Rough figures, taken from calculations and perturbed at random

monoclinic HfO2, Mn(i) carrying total charge +2, unpaired electrons: 3 by approximate HSE06 (remark: If the spin changes on the way, to 5 unpaired electrons, the barrier in r2SCAN could be as low as 2.97 eV; If the spin changes on the way, to 5 unpaired electrons, the barrier in HSE06 could be as low as 2.69 eV) => hopping barrier for long-range diffusion (along [1 0 1]) 3.52 eV
SiC (P63mc), substitutional B on the Si sublattice diffusing with a Si vacancy, q = -2, 4H, unpaired electrons: 3 by approximate r2SCAN => rate-limiting migration barrier (within the (0 0 1) plane) 3.31 eV